Machine-learning estimates:

* PbHf<sub>0.5</sub>Zr<sub>0.5</sub>O<sub>3</sub>–BaSnO<sub>3</sub> heterointerface, strained to KTaO<sub>3</sub> (001): an ML model of a dielectric-dependent hybrid with spin–orbit coupling (remark: this method failed a lab check) hole barrier from the first layer into the second 1.38 eV
* β-Al0.75In0.25GaO3/β-Al1.25In0.5Ga0.25O3 on β-Al0.5In0.5GaO3(−201): an ML model of a dielectric-dependent hybrid with spin–orbit coupling (remark: this method failed a lab check) hole barrier from the first layer into the second 0.06 eV